Machine-learning estimates, not calculations

surrogate HSE06 gives the Ge_Ti-N_O complex in rutile TiO2 in P42/mnm (remark: shallow levels aren't counted) a transition level for +4/-1 relative to the VBM of 1.6 eV. surrogate HSE06 predicts that Mn on Al's site next to P on O's site in rhombohedral LaAlO3 (remark: shallow levels aren't counted) has a transition level above valence band (-2/-3) of 5.02 eV. surrogate HSE06 gives a complex of a Cu_Ga substitution and Hf on the Ga site in monoclinic Ga2O3 (remark: shallow levels aren't counted) a ε(+2/+1) above the valence band maximum of 0.24 eV. ML-predicted HSE06 gives a single F atom replacing O next to one Mo atom in place of a host Hf atom in monoclinic HfO2 in P21/c (remark: shallow levels aren't counted) a transition level above valence band (0/-2) of 5.22 eV. ML-predicted HSE06 gives the Al-on-Si substitution with the Cl-on-C substitution as its nearest neighbour in 4H-SiC in P63mc (remark: shallow levels aren't counted) a +1/0 level, VBM-referenced of 2.52 eV. surrogate HSE06 hybrid DFT gives vanadium at an interstitial site paired with substitutional Ga in c-silicon (remark: shallow levels aren't counted) a transition level above valence band (+1/0) of 0.88 eV. ML-predicted HSE06 gives a complex of Hf at a site normally held by Sc and a single Na atom replacing Sc at nearest-neighbour separation in bixbyite Sc2O3 (remark: shallow levels aren't counted) a location of ε(+1/-1) above the valence band edge of 0.83 eV. estimated HSE06 gives Sr on Si's site next to Zr on Si's site in α-quartz SiO2 (remark: shallow levels aren't counted) a ε(+1/0) above the valence band maximum of 0.97 eV. estimated HSE06 predicts that the Mo_Ga-K_i complex in wurtzite GaN (remark: shallow levels aren't counted) has a E(+2/+1) − E_VBM of 1.96 eV. estimated HSE06 predicts that interstitial O next to interstitial vanadium (V, which isn't a vacancy) in diamond-cubic Ge in Fd-3m (remark: shallow levels aren't counted) has a transition level above valence band (+2/+1) of 0.11 eV. estimated HSE06 gives C on O's site next to a vacancy of O in rock-salt MgO (remark: shallow levels aren't counted) a ε(+2/+1) − E_V of 2.41 eV. ML-predicted HSE06 predicts that a B_Al substitution paired with an extra, interstitial K atom in wurtzite AlN in P63mc (remark: shallow levels aren't counted) has a transition level for +2/+1 relative to the VBM of 0.23 eV. surrogate HSE06 gives the Al_Zr-Lu_Zr complex in HfZrO4 in Pc (an ordered alloy) (remark: shallow levels aren't counted) a 0/-2 level relative to the VBM of 1.45 eV. ML-predicted HSE06 gives Ga on the Zn site paired with Ti on the Zn site in zinc-blende ZnSe (remark: shallow levels aren't counted) a ε(+3/+2) above the valence band maximum of 0.63 eV. ML-estimated HSE06 gives a nearest-neighbor pair of an extra, interstitial Fe atom and a F atom occupying an O site in α-SnO in P4/nmm (remark: shallow levels aren't counted) a +2/+1 thermodynamic level (from VBM) of 0.28 eV. ML-predicted HSE06 gives the Ag_In-Ta_Zn pair in InGaZnO4 in P2/m (an ordered alloy) (remark: shallow levels aren't counted) a +2/+1 thermodynamic level (from VBM) of 0.54 eV.